Estimates for ideal, clean interfaces

surrogate r²SCAN+rVV10 predicts that the trigonal TiS₂(0001)/SiO₂(110) [I4̄2d] interface has a work of separation of 0.31 J/m². surrogate r²SCAN+rVV10 predicts that the δ-Ni₂Si(100)/ferroelectric orthorhombic HfO₂(100) interface (remark: this method failed a lab check: work of separation) has a work of separation of 1.71 J/m². surrogate r²SCAN+rVV10 predicts that the hexagonal Tc(0001)/rhombohedral RbLuSe₂(101̄4) interface (remark: this method failed a lab check: work of separation) has a work of separation of 1.2 J/m². surrogate r²SCAN+rVV10 predicts that the cubic CoSi(110)/B2 ErMg(110) interface has a work of separation of 3.13 J/m². surrogate r²SCAN+rVV10 gives CuAu(101) on ZrO₂(111) (baddeleyite structure) (remark: this method failed a lab check: a work of adhesion's change between two substrates) a work of separation of 0.89 J/m². surrogate r²SCAN+rVV10 predicts that the antifluorite Be₂C(111)/orthorhombic Rb₂PtS₂(001) interface has a work of separation of 0.26 J/m². surrogate r²SCAN+rVV10 predicts that the B₂₇-TiB(210)/orthorhombic PdGe(101) interface has a work of separation of 3.05 J/m². surrogate r²SCAN+rVV10 gives the hexagonal Be(101̄1)/proustite Ag₃AsS₃(112̄0) interface (remark: this method failed a lab check: work of separation) a work of separation of 1.38 J/m². surrogate r²SCAN+rVV10 gives the cubic CuCl(100)/cubic ZnS(100) interface a work of separation of 1.7 J/m². surrogate r²SCAN+rVV10 gives the rhombohedral B₁₃C₂(011̄2)/hexagonal V₂AlC(0001) interface a work of separation of 6.62 J/m². surrogate r²SCAN+rVV10 predicts that the tetragonal Ba₂SnO₄(001)/rhombohedral KDyS₂(101̄4) interface has a work of separation of 1.03 J/m². surrogate r²SCAN+rVV10 gives Fm-3m Co(100) on P-421c Pd4S(110) a work of separation of 3.5 J/m². surrogate r²SCAN+rVV10 predicts that Pm-3m HfRu(111) on Fd-3m Si(111) (remark: this method failed a lab check: work of separation) has a work of separation of 4.21 J/m². surrogate r²SCAN+rVV10 predicts that P6/mmm ZrB2(0001) on Pm-3m ZrRu(110) has a work of separation of 5.03 J/m². surrogate r²SCAN+rVV10 gives the tetragonal Ta₂Si(112)/hexagonal ZnO(112̄0) interface (remark: this method failed a lab check: work of separation) a work of separation of 2.99 J/m². surrogate r²SCAN+rVV10 gives Fd-3m LaMg2(110) on P213 FeSi(110) (remark: this method failed a lab check: work of separation) a work of separation of 3 J/m².